Estimates for ideal, clean interfaces

I41md NbAs(103) on Fm-3m SnTe(111) by estimated r2SCAN+rVV10 (remark: this method failed a lab check: work of separation) -> work of separation 0.82 J/m²
P63/mmc Co(0001) on Pm-3m SrTl(100) by estimated r2SCAN+rVV10 -> work of separation 2.14 J/m²
NdPdBi(110) [F-43m] on top of ScAlN2(010) [Pmc2_1] [wurtzite (10-10)] by estimated r2SCAN+rVV10 -> work of separation 1.73 J/m²
IrSi(101) [Pnma] on top of PbTe(100) [Fm-3m] by estimated r2SCAN+rVV10 (remark: this method failed a lab check: work of separation) -> work of separation 1.12 J/m²
W(110) [Im-3m] on top of VB(010) [Cmcm] by estimated r2SCAN+rVV10 -> work of separation 6.5 J/m²
Pt(111) [Fm-3m] on top of RuAl(110) [Pm-3m] by estimated r2SCAN+rVV10 -> work of separation 4.88 J/m²
Hf3Te2(001) [I4/mmm] on top of TaSb2(10-1) [C2/m] by estimated r2SCAN+rVV10 -> work of separation 0.4 J/m²
film of Rh(001) on Al2SiO5(001) by estimated r2SCAN+rVV10 (remark: this method failed a lab check: a work of adhesion's change between two substrates) -> work of separation 1.21 J/m²
TbMg(100) [Pm-3m] on top of TaTe2(20-1) [C2/m] by estimated r2SCAN+rVV10 -> work of separation 2.03 J/m²
TaNi2(110) [I4/mmm] on top of GaAs(100) [F-43m] by estimated r2SCAN+rVV10 (remark: this method failed a lab check: work of separation) -> work of separation 2.42 J/m²
Nb2Se3(10-1) [P2_1/m] on top of VNi3(001) [I4/mmm] by estimated r2SCAN+rVV10 -> work of separation 2.12 J/m²
Ti3InN(100) [Pm-3m] on top of TiO(20-1) [C2/m] by estimated r2SCAN+rVV10 -> work of separation 4.2 J/m²
BaCu2S2(100) [Pnma] on top of Ca3BN3(110) [P4/mmm] by estimated r2SCAN+rVV10 -> work of separation 1.49 J/m²
Cu(001) on CaMoO4(112) (scheelite structure) by estimated r2SCAN+rVV10 (remark: this method failed a lab check: a work of adhesion's change between two substrates) -> work of separation 0.76 J/m²
Au(100) [Fm-3m] on top of BaAgP(10-12) [P6_3/mmc] by estimated r2SCAN+rVV10 (remark: this method failed a lab check: work of separation) -> work of separation 1.82 J/m²
MoS2(0001) [R3m] on top of GaSb(111)B [F-43m] by estimated r2SCAN+rVV10 -> work of separation 0.23 J/m²